Estimated by a model fitted to DFT

ML-HSE06 hybrid DFT gives a pair made of substitutional Ag on the B site and antisite As on the B sublattice in cubic boron arsenide a binding energy (positive if they attract) (between neutral defects) of 1.91 eV.
ML-estimated HSE06 hybrid DFT predicts that a pair made of substitutional S on the N site and a Li interstitial in wurtzite gallium nitride (space group P6_3mc) has a binding energy (positive if they attract) (S_N(+1) + Li_i(+1) → S_N–Li_i(+2)) of -0.42 eV.
ML-HSE06 hybrid DFT predicts that a pair made of antisite Ga on the As sublattice and substitutional Sr on the Ga site in zinc-blende gallium arsenide has a binding energy (positive if they attract) (Ga_As(0) + Sr_Ga(-1) → Ga_As–Sr_Ga(-1)) of 0.55 eV.
surrogate HSE06 hybrid DFT gives Ge on Sn's site next to N on O's site in rutile SnO2 (space group P42/mnm) a binding energy (positive if they attract) (between neutral defects) of 0.09 eV.
ML-HSE06 hybrid DFT predicts that a pair made of substitutional C on the O site and substitutional Cu on the Zr site in monoclinic zirconia has a binding energy (positive if they attract) (between neutral defects) of 6.9 eV.
ML-estimated HSE06 hybrid DFT gives Mg on Al's site next to Sc on Al's site in wurtzite AlN (space group P63mc) a binding energy (positive if they attract) (Fermi level at mid-gap) of 0 eV.
surrogate HSE06 hybrid DFT predicts that a pair made of substitutional Na on the Cu site and substitutional Nb on the Cu site in cuprous oxide (space group Pn-3m) has a binding energy (positive if they attract) (Na_Cu(0) + Nb_Cu(+2) → Na_Cu–Nb_Cu(+2)) of 0.26 eV.
ML-HSE06 hybrid DFT gives a pair made of substitutional Nb on the Al site and a Fe interstitial in zinc-blende aluminum arsenide (space group F-43m) a binding energy (positive if they attract) (Nb_Al(+1) + Fe_i(0) → Nb_Al–Fe_i(+1)) of 0.45 eV.